A fitted model's guesses for materials that may not exist (not simulated directly).

Task: estimate the ML-r2SCAN+U result for Na2Mn2Se2O7 [P21/c].
Answer: electron effective mass 2.01 m0

Task: estimate the ML-r2SCAN with hybrid band edges result for amorphous Hf0.8Y0.2O1.16N0.5 on monolayer WS2 (remark: a learned potential made the glass; this method failed a lab check).
Answer: electron injection barrier 1.99 eV

Task: estimate the ML-r2SCAN with HSE06 band edges result for the O self-interstitial in HfGe3O8 [P1] (in the growth environment that most promotes this defect) (remark: further charges may be stable).
Answer: energy of defect formation with the Fermi level at the gap centre 2.90 eV

Task: estimate the ML-r²SCAN result for a (110)-oriented surface of TaO(AsO4) [Cc].
Answer: γ_surf 1.02 J m⁻²

Q: What does ML-HSE give for C8H14AgNO5U [P-1]?
A: The predicted energy gap is 3.83 eV.

Q: What does ML-r2SCAN+rVV10 give for bilayer Sb2S2Se (remark: this method failed a lab check)?
A: The work of separation is 0.297 J m⁻².

Task: estimate the ML-r2SCAN with HSE06 band edges result for a W-for-Ta substitution in GaTaO4 [P2/c] (in the growth environment that most promotes this defect) (remark: further charges may be stable).
Answer: energy of defect formation with the Fermi level at the gap centre -0.48 eV

Task: estimate the ML-r²SCAN result for the (0001) surface of BiZn3 [P63/mmc].
Answer: vacuum work function 4.16 eV